Calculated results with some random noise added

approximate HSE06 run on rutile germanium(IV) oxide (P4₂/mnm, No. 136), (Si(Ge) + V(Ge)) complex (remark: Si_Ge–v_Ge can rearrange into a lower defect; v_Ge can rearrange into a lower defect) finished: binding energy (positive if they attract) (Si_Ge(0) + v_Ge(-2) → Si_Ge–v_Ge(-2)) = 0.38 eV
approximate HSE06 run on rhombohedral lanthanum aluminium oxide, (Si(Al) + Hᵢ) complex finished: binding energy (positive if they attract) (between neutral defects) = 2.14 eV